Nb on Y's site in Y3TaO7 (C2221) was studied in an ML model of the study of a defect (r²SCAN, against HSE06's band edges) (remark: further charges may be stable), where its defect formation energy at mid-gap under the most favorable growth conditions equals -0.4 eV.
Within ML-r²SCAN with HSE06 band edges, Be vacancy in Be3SeS2 (Cc) (in the growth that favours it most) (remark: further charges may be stable) is found to have a defect formation energy at mid-gap of 1.4 eV.
Within ML-r²SCAN with HSE06 band edges, a tellurium vacancy defect in Ag₃AuTeS (I2₁3) (at the chemical potential limit most favorable to the defect) (remark: further charges may be stable) is found to have a defect formation energy at mid-gap of 1.2 eV.
Within an ML model of the study of a defect (r²SCAN, against HSE06's band edges), interstitial hydrogen in ordered In₀.₅Al₀.₅N (Pmc2₁) (remark: further charges may be stable) is found to have a defect formation energy at mid-gap under the most favorable growth conditions of 0.8 eV.
Interstitial H in K5In4Br9 (I4/mmm) was studied in an ML model of the study of a defect (r²SCAN+rVV10, against HSE06's band edges, with one trapped carrier's self-interaction removed) (remark: further charges may be stable), where its defect formation energy at mid-gap under the most favorable growth conditions equals 1.5 eV.
Antisite copper on the niobium sublattice in ordered Cu₃Ta₀.₅Nb₀.₅O₄ (F-43m) (at the chemical potential limit most favorable to the defect) was studied in ML-r²SCAN with HSE06 band edges (remark: further charges may be stable), where its defect formation energy at mid-gap equals 0.8 eV.
Within ML-r²SCAN+rVV10 with HSE06 band edges, a tellurium vacancy defect in ordered Mg₀.₅Cd₀.₅Te (R3m) (at the chemical potential limit most favorable to the defect) (remark: further charges may be stable) is found to have a defect formation energy at mid-gap of 1.9 eV.
A fluorine dopant on an oxygen site in antiperovskite Sr₃GeO (Pnma) (at the chemical potential limit most favorable to the defect) was studied in ML-r²SCAN+rVV10 with HSE06 band edges (remark: further charges may be stable), where its defect formation energy at mid-gap equals 0.4 eV.
Within ML-r²SCAN with HSE06 band edges, a lithium dopant on a cadmium site in AgCd₂AlS₄ (I-42m) (at the chemical potential limit most favorable to the defect) (remark: further charges may be stable) is found to have a defect formation energy at mid-gap of 0.2 eV.
Interstitial sodium in CuBTe₂ (Pna2₁) was studied in an ML model of the study of a defect (r²SCAN, against HSE06's band edges) (remark: further charges may be stable), where its defect formation energy at mid-gap under the most favorable growth conditions equals 2.8 eV.
Ti vacancy in Sr2HfTiO6 (Pc) (in the growth that favours it most) was studied in ML-r²SCAN with HSE06 band edges (remark: further charges may be stable), where its defect formation energy at mid-gap equals 3.3 eV.
Within ML-r²SCAN+rVV10 with HSE06 band edges, a fluorine dopant on a selenium site in Ag₃SbSe₂S₂ (C2) (at the chemical potential limit most favorable to the defect) (remark: further charges may be stable) is found to have a defect formation energy at mid-gap of 1.0 eV.
An oxygen dopant on a selenium site in CuInGeSe₄ (I-4) (at the chemical potential limit most favorable to the defect) was studied in ML-r²SCAN+rVV10 with HSE06 band edges (remark: further charges may be stable), where its defect formation energy at mid-gap equals 1.0 eV.
Within ML-r²SCAN+rVV10 with HSE06 band edges, a cobalt dopant on a tin site in ordered CdSn₀.₅Si₀.₅As₂ (I-4) (at the chemical potential limit most favorable to the defect) (remark: further charges may be stable) is found to have a defect formation energy at mid-gap of 2.1 eV.
Within ML-r²SCAN with HSE06 band edges, a lithium dopant on a boron site in TlBO₃ (Pnma) (at the chemical potential limit most favorable to the defect) (remark: further charges may be stable) is found to have a defect formation energy at mid-gap of 3.3 eV.
Interstitial H in YBiO3 (R3c) was studied in an ML model of the study of a defect (r²SCAN, against HSE06's band edges) (remark: further charges may be stable), where its defect formation energy at mid-gap under the most favorable growth conditions equals 0.7 eV.
A chlorine dopant on an oxygen site in Y₃InO₆ (R-3) (at the chemical potential limit most favorable to the defect) was studied in ML-r²SCAN with HSE06 band edges (remark: further charges may be stable), where its defect formation energy at mid-gap equals 1.3 eV.
Within ML-r²SCAN with HSE06 band edges, a native phosphorus interstitial in ordered Sr₀.₅Ca₀.₅SiP₂ (I-4) (at the chemical potential limit most favorable to the defect) (remark: further charges may be stable) is found to have a defect formation energy at mid-gap of 1.4 eV.
An aluminum dopant on a magnesium site in CaMg₆TiN₆ (R3) (at the chemical potential limit most favorable to the defect) was studied in ML-r²SCAN with HSE06 band edges (remark: further charges may be stable), where its defect formation energy at mid-gap equals -0.3 eV.
Within an ML model of the study of a defect (r²SCAN+rVV10, against HSE06's band edges), a molybdenum dopant on a carbon site in C₆O₂F₄ (P2₁/c) (remark: further charges may be stable) is found to have a defect formation energy at mid-gap under the most favorable growth conditions of 5.3 eV.
Within ML-r²SCAN with HSE06 band edges, a nitrogen dopant on a selenium site in Rh₂Ge₃Se₃ (R-3) (at the chemical potential limit most favorable to the defect) (remark: further charges may be stable) is found to have a defect formation energy at mid-gap of 3.0 eV.
Within ML-r²SCAN with HSE06 band edges, antisite antimony on the aluminum sublattice in Hf₂Ni₂AlSb (I-42d) (at the chemical potential limit most favorable to the defect) (remark: further charges may be stable) is found to have a defect formation energy at mid-gap of 0.1 eV.
Within ML-r²SCAN+rVV10 with HSE06 band edges, Nb on Mo's site in MoTe2 (P63/mmc) (in the growth that favours it most) (remark: further charges may be stable) is found to have a defect formation energy at mid-gap of -0.1 eV.
Gd on O's site in Gd2RuO5 (Pnma) (in the growth that favours it most) was studied in ML-r²SCAN with HSE06 band edges (remark: further charges may be stable), where its defect formation energy at mid-gap equals 5.2 eV.